Estimates, from a fitted model

# ML-estimated E_g [eV]; ML-estimated melting point [K]
ScH$_{3}$ = 2.38 1200
Cu$_{0.645}$Ga$_{0.615}$Ge$_{0.342}$Si$_{0.038}$O$_{2}$ = 2.77 1400
Ge$_{17}$Cd$_{12}$Bi$_{8}$S$_{58}$ = 1.99 1000
Na$_{2}$TiN$_{2}$ = 2.03 1300
NdV$_{2}$BrO$_{9}$ (Pbcm) = 2.77 1100
MoSe$_{1.87}$Te$_{0.13}$ = 1.43 1500
LaEuW$_{2}$O$_{9}$ (Pnma) = 3.73 1700
Y$_{2}$CI$_{2}$ = 0.80 1500
Cs$_{3}$ZnH$_{5}$ = 4.18 640
Ag$_{2}$AsF$_{7}$ = 4.23 570
BiOBr0.23I0.77 (P4/nmm) = 1.74 910
Al$_{0.89}$Ga$_{0.11}$N = 5.63 2500
Nb$_{1.2}$P$_{0.8}$Sn$_{2}$O$_{7}$ = 2.92 1100
KB3P2Se10 = 2.52 770
Sn$_{1.7}$Ge$_{0.3}$P$_{2}$S$_{6}$ (P2$_{1}$/c) = 2.39 810
MgSnS$_{3}$ = 2.31 1200
Na$_{3}$WBrO$_{4}$ = 4.80 1100
CdGa$_{1.99}$Al$_{0.01}$O$_{4}$ (Fd$\bar{3}$m) = 3.57 1800
KCdGaSe$_{3}$ = 2.41 1100
Bi$_{2}$Dy$_{4}$O$_{9}$ = 2.89 1800
Ba$_{3}$Ga$_{4}$O$_{9}$ = 4.54 1800
NaLiTaO4 = 4.53 1300
ErAg3Bi4Se9 = 0.51 1100
Ag$_{4}$Hf$_{3}$S$_{14}$ = 1.84 1200